Estimates, from a fitted model

For each compound: ML-estimated volume per atom V₀ [Å³]; ML-estimated highest phonon frequency [meV]; ML-estimated formation enthalpy [eV/at.]; ML-estimated volume modulus [GPa]
Pd3Al2K2, 23.7 43.2 -0.48 42.5
Ca0.99Zn0.01Br2O6, 15.45 104 -0.77 28.8
CoNd2ZnS5, 20.1 45.4 -1.63 77
Sn2Na2Se5, 27.8 31.1 -0.71 21.5
Cd0.4Hg0.6Cr2Se4, 22.1 36.1 -0.65 78
SrTl4V2Br2O13, 16.75 111 -1.58 53
AuGa12, 18.39 26.4 -0.08 66
NaV2IrO6, 10.81 95.4 -2.02 137
Sr2N0.25B4.75ClO9, 12.21 212 -2.83 70
Hg6In3Er3Y, 23.2 18.4 -0.54 74
CuFeH2C6N6, 14.20 361 0.22 36.6
GaBP2H5NO9, 9.54 341 -1.85 41.4
GdC6H17P2BrO13, 10.48 380 -1.20 22.2
OC2Cl6, 23.5 184 -0.52 7.9
H5AuC5NIO, 13.72 441 -0.09 10.9
IrBaCa3O6, 13.83 81.5 -2.63 118
Cu3MnBa2O7, 13.53 79.0 -1.81 99
Sc5P7Pd9, 15.21 49.2 -1.06 143
Al12PrYb3, 19.79 40.8 -0.39 77
CaSn2Cu, 23.2 26.4 -0.45 59
NbAgB2O6, 11.32 172 -2.35 86
Fe6Na3F19, 12.52 70.6 -2.64 60
Ba2O6SSr, 15.39 124 -2.79 87
Sn0.29S0.2Sr0.71Se0.8, 28.8 28.3 -1.73 42.9